Surrogate-model predictions

At the surrogate r2SCAN+rVV10 level, the W (110)–IrO2 (110) interface (remark: this method has passed no lab check, and failed one on pairs that react) shows a work of separation (WoS) of 4.22 J/m2.
At the surrogate r2SCAN+rVV10 level, hexagonal Sr (0001) with a cubic YZn (100) overlayer shows a work of interfacial separation of 1.67 J/m2.
At the surrogate r2SCAN+rVV10 level, hexagonal WC (10-10) with a β-Mo2N (101) overlayer shows a work of interfacial separation of 5.44 J/m2.
According to surrogate r2SCAN+rVV10, cubic BAs (111)B with a cubic Mo3Ga (111) overlayer (remark: this method failed a lab check: work of separation) has a work of interfacial separation of 3.69 J/m2.
At the surrogate r2SCAN+rVV10 level, γ-Li3PO4 (100) with a trigonal TiSe2 (0001) overlayer (remark: this method failed a lab check: work of separation) shows a work of interfacial separation of 0.29 J/m2.
At the surrogate r2SCAN+rVV10 level, C2/c Pd5B2(100) on P2/c ScTaO4(110) (remark: this method failed a lab check: work of separation) shows a work of interfacial separation of 1.14 J/m2.
According to surrogate r2SCAN+rVV10, I4/mmm Hf3Te2(001) on I4/mcm CoSn2(110) has a work of interfacial separation of 0.42 J/m2.
According to surrogate r2SCAN+rVV10, triclinic HfZrO4 (001) [baddeleyite (001)] with an orthorhombic Gd3NbO7 (010) overlayer has a work of interfacial separation of 1.95 J/m2.
According to surrogate r2SCAN+rVV10, tetragonal Sn (101) with a L10 MnPt (101) overlayer has a work of interfacial separation of 2.1 J/m2.
At the surrogate r2SCAN+rVV10 level, tetragonal Ta3B2 (110) with a cubic YH2 (110) overlayer shows a work of interfacial separation of 2.51 J/m2.
According to surrogate r2SCAN+rVV10, trigonal SiTe2 (0001) with a fcc Pd (110) overlayer has a work of interfacial separation of 2.45 J/m2.
According to surrogate r2SCAN+rVV10, orthorhombic GeAsSe (001) with a Chevrel-phase Mo3Te4 (10-11) overlayer (remark: this method failed a lab check: work of separation) has a work of interfacial separation of 0.34 J/m2.
At the surrogate r2SCAN+rVV10 level, Fm-3m Ca(110) on R-3m RbLaSe2(10-14) (remark: this method failed a lab check: work of separation) shows a work of interfacial separation of 0.55 J/m2.
According to surrogate r2SCAN+rVV10, hcp Er (0001) with a tetragonal TiH2 (112) overlayer has a work of interfacial separation of 2.56 J/m2.
According to surrogate r2SCAN+rVV10, tetragonal WSi2 (101) with a B27-TiB (101) overlayer has a work of interfacial separation of 3.88 J/m2.
According to surrogate r2SCAN+rVV10, the Sr (111)–Zr-terminated ZrB2 (0001) interface (remark: this method has passed no lab check, and failed one on pairs that react) has a work of separation (WoS) of 1.73 J/m2.